crystal	symmetry	functional	bulk modulus [GPa]
Na2B4Th4N5	P-3m1	ML-r²SCAN+rVV10	80